According to ML-r2SCAN+rVV10, HgSb$_8$Pd$_7$F$_{56}$ in C2/c, no. 15 has a shear modulus of 12.2 GPa.

According to ML-r²SCAN, Na$_{10}$Be$_4$Si$_4$O$_{17}$ in P-43m, no. 215 has a shear modulus of 46.6 GPa.

According to ML-r²SCAN, HfPd$_4$Ru in C2/m, no. 12 has a shear modulus of 71 GPa.

According to ML-r²SCAN, InIr6P4 in P-6m2 has a shear modulus of 75 GPa.

According to ML-r²SCAN, Ti$_2$Ni$_4$Al$_3$ in P-3m1, no. 164 has a shear modulus of 60 GPa.

At the ML-r²SCAN level, Na$_8$Al$_6$Si$_6$O$_{25}$ in P23, no. 195 shows a shear modulus of 33.5 GPa.

According to ML-r²SCAN, Sr$_2$MgPd$_4$Ge$_3$ in I-43m, no. 217 has a shear modulus of 26.4 GPa.

According to ML-r2SCAN+rVV10, MgGe$_7$Se$_8$ in R3m, no. 160 has a shear modulus of 23.6 GPa.

At the ML-r²SCAN level, Y$_2$Mg$_3$Al$_2$ in Cmmm, no. 65 shows a shear modulus of 33.0 GPa.

According to ML-r²SCAN, Zr2PtPd in Fm-3m has a shear modulus of 26.0 GPa.

According to ML-r2SCAN+rVV10, Co$_2$Hf$_3$N$_5$ in Immm, no. 71 has a shear modulus of 137 GPa.

At the ML-r²SCAN level, Te2Cu7P in P-4m2 shows a shear modulus of 28.7 GPa.

According to ML-r²SCAN, TiCoNi in P63/mmc has a shear modulus of 74 GPa.

According to ML-r²SCAN, MgCu$_2$Ni$_3$C$_2$ in Fddd, no. 70 has a shear modulus of 55 GPa.

According to ML-r2SCAN+rVV10, Ta$_7$Bi$_{11}$Sb$_7$W$_7$Au$_3$ in R3, no. 146 has a shear modulus of 38.0 GPa.

According to ML-r²SCAN, Ta3N2 in P31m has a shear modulus of 167 GPa.